Estimates for ideal, clean interfaces

ML-estimated r2SCAN+rVV10 predicts that palladium(111) [Fm-3m] grown on lithium phosphide (0001) [P6_3/mmc] (remark: this method failed a lab check: work of separation) has a work of separation (WoS) of 1.77 J/m².

ML-estimated r2SCAN+rVV10 predicts that Zr5Te4(110) [I4/m] grown on niobium pentoxide (001) [C2/c] (remark: this method failed a lab check: work of separation) has a work of separation (WoS) of 0.88 J/m².

ML-estimated r2SCAN+rVV10 gives cadmium sulfide (110) [F-43m] grown on terbium nitride (100) [Fm-3m] a work of separation (WoS) of 0.75 J/m².

ML-estimated r2SCAN+rVV10 predicts that Ti2AlN(0001) [P6_3/mmc] grown on PdGa(100) [P2_13] has a work of separation (WoS) of 3.74 J/m².

ML-estimated r2SCAN+rVV10 gives Pnma YF3(111) on R-3m KNdS2(10-11) a work of separation (WoS) of 0.89 J/m².

ML-estimated r2SCAN+rVV10 gives MgBe2N2(0001) [P-3m1] grown on platinum(II) sulfide (110) [P4_2/mmc] a work of separation (WoS) of 0.88 J/m².

ML-estimated r2SCAN+rVV10 gives I4/mcm CuAl2(110) on P4/mmm MnPt(001) a work of separation (WoS) of 3.56 J/m².

ML-estimated r2SCAN+rVV10 predicts that niobium nitride (10-10) [P-6m2] grown on Co2FeAl(111) [Fm-3m] has a work of separation (WoS) of 2.78 J/m².

ML-estimated r2SCAN+rVV10 gives I4/mmm TaNi2(110) on Pm-3m AuZn(110) a work of separation (WoS) of 3.38 J/m².

ML-estimated r2SCAN+rVV10 predicts that titanium diboride (10-12) [P6/mmm] grown on cesium hydride (100) [Fm-3m] (remark: this method failed a lab check: work of separation) has a work of separation (WoS) of 1.34 J/m².

ML-estimated r2SCAN+rVV10 predicts that dititanium oxide (0001) [P-3m1] grown on magnesium(10-10) [P6_3/mmc] has a work of separation (WoS) of 2.5 J/m².

ML-estimated r2SCAN+rVV10 gives copper scandium oxide (11-20) [P6_3/mmc] grown on lead titanate (100) [P4mm] a work of separation (WoS) of 1.74 J/m².

ML-estimated r2SCAN+rVV10 gives palladium(111) [Fm-3m] grown on LiZn(111) [Fd-3m] a work of separation (WoS) of 3.1 J/m².

ML-estimated r2SCAN+rVV10 gives SrNb4O6(001) [P4/mmm] grown on zirconium trialuminide (001) [I4/mmm] a work of separation (WoS) of 1.9 J/m².

ML-estimated r2SCAN+rVV10 predicts that thorium monophosphide (100) [Fm-3m] grown on cesium lead fluoride (100) [Pm-3m] (remark: this method failed a lab check: work of separation) has a work of separation (WoS) of 1 J/m².

ML-estimated r2SCAN+rVV10 predicts that Fm-3m ZrN(100) on Fm-3m Ag(111) has a work of separation (WoS) of 1.73 J/m².

ML-estimated r2SCAN+rVV10 gives BaB2Se6(001) [Cmce] grown on ceria(110) [Fm-3m] a work of separation (WoS) of 0.42 J/m².

ML-estimated r2SCAN+rVV10 gives Nb3Pt(110) [Pm-3n] grown on RbLuO2(10-14) [R-3m] (remark: this method failed a lab check: work of separation) a work of separation (WoS) of 1.57 J/m².

ML-estimated r2SCAN+rVV10 gives iridium(110) [Fm-3m] grown on titanium trialuminide (001) [I4/mmm] a work of separation (WoS) of 5.68 J/m².

ML-estimated r2SCAN+rVV10 predicts that aluminum arsenide (100) [F-43m] grown on palladium disulfide (001) [Pbca] has a work of separation (WoS) of 0.64 J/m².

ML-estimated r2SCAN+rVV10 gives molybdenum(110) in contact with silicon carbide (110) (zinc blende type) (remark: this method failed its lab check) an interfacial cleavage energy of 4.04 J/m².

ML-estimated r2SCAN+rVV10 predicts that cobalt digermanide (201) [Cmce] grown on Bi4Se3(0001) [R-3m] has a work of separation (WoS) of 0.79 J/m².

ML-estimated r2SCAN+rVV10 gives titanium(0001) [P6_3/mmc] grown on Pd2B(101) [Pnnm] a work of separation (WoS) of 4.67 J/m².

ML-estimated r2SCAN+rVV10 predicts that Pnma SrCaSi(001) on I4/mmm Sm2O2Te(102) has a work of separation (WoS) of 0.92 J/m².